Surrogate-model predictions

With ML-r2SCAN+rVV10, we obtain for Pnma MoGe2(100) on Cmcm Ca3VN3(001) (remark: this method failed a lab check: work of separation) a work of separation of 1.76 J/m².